Machine-learning estimates, not calculations

1. monoclinic HfO2, Ti atom occupying a Hf site next to a Fe atom at an interstitial site: ML-predicted HSE06 (remark: shallow levels aren't counted) transition level above valence band (+4/+3) 0.94 eV
2. silicon, P on Si's site next to interstitial Na: surrogate HSE06 Fermi-level-dependent binding energy at mid-gap -0.54 eV
3. hafnon, HfSiO4, Ge on the Si sublattice as a nearest neighbour of As at a site normally held by O: estimated HSE06 binding energy (attraction positive) for As_O(+1) + Ge_Si(0) → As_O–Ge_Si(+1) 0.64 eV
4. 2H-WS2 [P63/mmc], single F atom replacing S paired with substitutional Nb on the W site at nearest-neighbour distance: estimated HSE06 energy gain upon F_S(0) + Nb_W(-1) → F_S–Nb_W(-1) 0.38 eV
5. zinc-blende SiGe [F-43m], N substituting for Ge paired with a Pd atom occupying a Si site, an ordered alloy: estimated HSE06 neutral complex dissociation energy 1.2 eV
6. cubic CaF2, single Ti atom replacing Ca paired with substitutional Cd on the Ca site at nearest-neighbour distance: ML-predicted HSE06 (remark: shallow levels aren't counted) +1/0 thermodynamic level below the CBM 3.1 eV
7. wurtzite GaN, La_Ga-V_Ga pair: ML-predicted HSE06 association energy for La_Ga(0) + v_Ga(-1) → La_Ga–v_Ga(-1) 1.12 eV
8. sapphire (Al2O3), P_O-Co_i complex: ML-estimated HSE06 (remark: shallow levels aren't counted) ε(0/-1) − E_V 7.14 eV
9. 4H-SiC, Sn_C–V_C pair in charge state -2: ML-estimated r2SCAN migration barrier 4.28 eV
10. β-Si3N4 [P63/m], As occupying one N site and Zr on the Si sublattice on neighbouring sites: estimated HSE06 (remark: shallow levels aren't counted) ε(+1/0) above the valence band maximum 1.43 eV
11. zinc-blende GaP [F-43m], missing Ga atom paired with a Co_i interstitial: surrogate HSE06 binding energy (attraction positive) for v_Ga(-1) + Co_i(+1) → v_Ga–Co_i(0) 1.44 eV
12. wurtzite ZnO, Mo on Zn's site next to a vacancy of O: ML-predicted HSE06 (remark: shallow levels aren't counted) +4/+3 thermodynamic level below the CBM 2.01 eV
13. ZnTe [F-43m], Ge on Zn's site next to Sr on Zn's site: ML-HSE06 binding energy with the Fermi level at the valence band's top 0.15 eV
14. ZrO2, K atom at an interstitial site with charge +1, tetragonal: estimated r2SCAN migration energy 1.71 eV
15. HfZrO4 [Pc], La_Zr-Fe_i pair, an ordered alloy: ML-HSE06 (remark: shallow levels aren't counted) 0/-1 thermodynamic level (from VBM) 3.79 eV
16. h-BN [P63/mmc], Mn on B's site next to interstitial vanadium (V, which isn't a vacancy): surrogate HSE06 (remark: shallow levels aren't counted) (2+/+) level relative to the valence band maximum 0.68 eV
17. hexagonal La2O3 [P-3m1], cobalt atom at an interstitial site beside nitrogen replacing an oxygen atom: ML-HSE06 (remark: shallow levels aren't counted) 0/-1 level, VBM-referenced 4.31 eV
18. rutile GeO2 [P42/mnm], 1NN complex of the O_Ge substitutional defect with the I_O substitutional defect: ML-HSE06 (remark: shallow levels aren't counted) +1/0 thermodynamic level (from VBM) 2.7 eV
19. GaAs [F-43m], sulfur migration by the vacancy mechanism, zinc-blende, on As's site, paired with a vacancy of As, charge -1: ML-estimated r2SCAN rate-limiting migration barrier 2.83 eV
20. CoSi2 [Fm-3m], Ta migration by the vacancy mechanism, fluorite-type, on Si's site, paired with a vacancy of Si: surrogate r2SCAN migration enthalpy 2.23 eV
21. bixbyite In2O3, Hf_In-Re_In complex: estimated HSE06 energy lowering upon pairing, Hf_In(+1) + Re_In(+2) → Hf_In–Re_In(+3) -0.58 eV
22. diamond-cubic Ge [Fd-3m], Cu_i-Na_i complex: surrogate HSE06 complex binding energy, Cu_i(+1) + Na_i(+1) + 2 e⁻ → Cu_i–Na_i(0) 0.09 eV
23. 2H-MoS2 [P63/mmc], complex of a Ti_Mo substitution and substitutional W on the Mo sublattice: ML-HSE06 (remark: shallow levels aren't counted) 0/-1 ionization level above the VBM 0.15 eV
24. α-quartz SiO2, first-neighbour pair formed by Ge at a site normally held by Si and Zn substituting for Si: ML-predicted HSE06 fixed-charge binding energy for Ge_Si(0) + Zn_Si(+1) → Ge_Si–Zn_Si(+1) 0.22 eV
25. zinc-blende InP, Si_In-Ni_i complex: estimated HSE06 complex binding energy for total charge +2 -0.24 eV
26. orthorhombic Si2N2O, W_int in the 0 charge state: ML-estimated r2SCAN diffusion barrier 0.9 eV
27. zinc-blende ZnS, first-neighbour pair formed by substitutional Te on the S site and one P atom in place of a host Zn atom: surrogate HSE06 (remark: shallow levels aren't counted) thermodynamic charge transition level (+1/-1) from the valence band 2.29 eV
28. rhombohedral LaAlO3 [R-3c], interstitial Ni beside substitutional K on the La sublattice: surrogate HSE06 neutral-state association energy 5.84 eV
29. C [Fd-3m], substitutional Nb on the C sublattice beside N in place of one C atom: ML-HSE06 pair binding energy for a Fermi level at the valence band's top 0.42 eV
30. litharge-type SnO, K_Sn-P_Sn pair: ML-HSE06 complex binding energy, K_Sn(-1) + P_Sn(+1) → K_Sn–P_Sn(0) 0.7 eV
31. cubic Sc2O3 [Ia-3], Mo on Sc's site next to Zr on Sc's site: ML-estimated HSE06 (remark: shallow levels aren't counted) location of ε(+2/+1) above the valence band edge 4.01 eV
32. CuAu-I ordered InGaAs2 [P-4m2], strontium at a gallium site paired with an extra, interstitial hydrogen atom, an ordered alloy: ML-estimated HSE06 defect-pair binding energy for Sr_Ga(-1) + H_i(+1) → Sr_Ga–H_i(0) 0.67 eV